Machine-learning estimates for materials that may not exist (not first-principles results).

When the Rh(100)–monolayer SnO interface is calculated with ML-r2SCAN+rVV10, the W$_{ad}$ (unrelaxed) is 2.68 J/m².
We ran ML-HSE06 + spin-orbit coupling on the ZnSe$_{1-x}$Te$_{x}$ (x = 0.8125)–In$_{0.9375}$Al$_{0.0625}$As$_{0.5}$P$_{0.5}$ heterointerface grown on In$_{0.625}$Al$_{0.375}$As(001) (remark: this method failed a lab check) and found that its valence-band offset (ZnSe$_{0.1875}$Te$_{0.8125}$ minus In$_{0.9375}$Al$_{0.0625}$As$_{0.5}$P$_{0.5}$) is 0.13 eV.
When a-Si$_{21.3}$La$_{14.4}$Al$_{5.3}$O$_{32.4}$N$_{26.5}$ is calculated with ML-r2SCAN+rVV10 (remark: a learned potential made the glass), the formation energy per atom is -2.43 eV/atom.
We ran ML-r2SCAN+U on the (11-1) surface of La2CoScO6 [P21/c] (from the bulk band edges) and found that its ionisation energy is 5.57 eV.
When RbLuO$_{2}$(10-11) [R-3m] on top of ZnGa$_{2}$S$_{4}$(100) [I-4] is calculated with ML-r2SCAN+rVV10 (remark: this method failed a lab check), the work of interfacial separation is 0.70 J/m².
We ran ML-HSE06 + spin-orbit coupling on the CdS$_{1-x}$Se$_{x}$ (x = 0.3125)–Cd$_{0.25}$Mg$_{0.75}$S$_{0.4375}$Se$_{0.5625}$ heterointerface grown on Zn$_{0.625}$Cd$_{0.375}$Se(001) (remark: this method failed a lab check) and found that its conduction-band offset (Cd$_{0.25}$Mg$_{0.75}$S$_{0.4375}$Se$_{0.5625}$ minus CdS$_{0.6875}$Se$_{0.3125}$) is 0.91 eV.
When crystalline NiW on amorphous Al2O3 is calculated with ML-r²SCAN (remark: a learned potential made the glass), the W$_{sep}$ (unrelaxed) is 2.51 J/m².
When the β-Al$_{x}$In$_{1-x}$GaO$_{3}$ (x = 0.5)–β-(Al$_{x}$In$_{1-x}$)$_{2}$O$_{3}$ (x = 0.75) heterointerface grown on β-Ga$_{2}$O$_{3}$(−201) is calculated with an ML model of a dielectric-dependent hybrid + spin-orbit coupling (remark: this method failed a lab check), the conduction-band offset (β-Al$_{1.5}$In$_{0.5}$O$_{3}$ minus β-Al$_{0.5}$In$_{0.5}$GaO$_{3}$) is 0.90 eV.
We ran ML-r²SCAN on CoB metallic glass (atomic ratio Co:B = 85:15) (remark: a learned potential made the glass; the modulus is about 15% above a fully relaxed glass's) and found that its E-modulus is 168 GPa.
We ran ML-r2SCAN with HSE06 band edges on ErS on Si(001) (remark: this method failed a lab check; 4f levels left out) and found that its Φ$_{Bn}$ is 0.50 eV.
When H31C25N4Cl3O10 [Pmm2] is calculated with ML-r²SCAN, the ε(0) is 4.17.
We ran ML-r2SCAN+rVV10 on a-GeTeSe (atomic ratio Ge:Te:Se = 9:46:45) (remark: a learned potential made the glass) and found that its gravimetric density is 5.03 g cm⁻³.
We ran ML-r²SCAN on dilute-limit Ga incorporation in Ir (iridium) [No. 225] and found that its heat of solution ΔH$_{sol}$ from the pure element is -0.46 eV.
We ran ML-r2SCAN with hybrid band edges on amorphous Ta0.7Zr0.3O2.35 on GaN (remark: a learned potential made the glass; this method failed a lab check) and found that its conduction-band offset (Ta$_{0.7}$Zr$_{0.3}$O$_{2.35}$ minus GaN) is 1.31 eV.
We ran ML-r²SCAN on the bismuth ruthenium oxide Bi$_{3}$Ru$_{5}$O$_{15}$ [No. 2] and found that its bare plasma frequency ω$_{pl}$ is 1.05 eV.
We ran ML-r2SCAN+U on the magnesium iron oxide MgFe$_{3}$O$_{4}$ [No. 10] and found that its shear elastic modulus is 75 GPa.
We ran ML-HSE on Sc$_{6}$BiAs$_{2}$P$_{3}$ [No. 12] and found that its estimated electronic band gap is 0.00 eV.
When a K(110)/Ti-terminated CaTiO$_{3}$(010) stack is calculated with ML-r2SCAN+rVV10 with HSE06 band edges, the Φ$_{Bn}$ is -0.10 eV.
When an amorphous SiO$_{2}$–HfO$_{2}$ dielectric stack incorporating a layer of Gd–Sc–O with cation fractions of 75% Gd and 25% Sc is calculated with ML-r²SCAN (remark: a learned potential made the glass; this method failed a lab check; the HfO2 is largely crystalline), the ΔVt is -0.380 V.
We ran ML-r²SCAN on ZrO$_{2}$ with a Sn$_{3}$Zn metal gate, interfacial oxygen 7 nm⁻² (remark: a learned potential made the glass) and found that its W$_{sep}$ (unrelaxed) is 2.81 J/m².
We ran ML-r²SCAN on intermetallic BaMg$_{3}$Al$_{12}$ [No. 1] and found that its resistivity ρ at 300 K is 19.1 μΩ·cm.
We ran ML-r2SCAN with hybrid band edges on the 4H-SiC–Nd$_{0.6}$Si$_{0.4}$Se$_{1.7}$ interface (remark: a learned potential made the glass; this method failed a lab check; 4f levels left out) and found that its conduction-band offset (Nd$_{0.6}$Si$_{0.4}$Se$_{1.7}$ minus 4H-SiC) is 0.58 eV.
We ran ML-r2SCAN+rVV10 on the Se_Rb–Rb_Se double antisite in rubidium selenide Rb$_{2}$Se$_{2}$ [No. 189] (charge: 0) and found that its defect formation energy E$_{form}$ of a closely spaced antisite pair is 3.52 eV.
When the (100) face of potassium manganese oxide KMn$_{8}$O$_{16}$ [No. 85] is calculated with an ML model of the study of adsorption in HSE06+D4 (starting from r2SCAN's structures), the E$_{ads}$(H) from HSE06+D4 is -1.83 eV.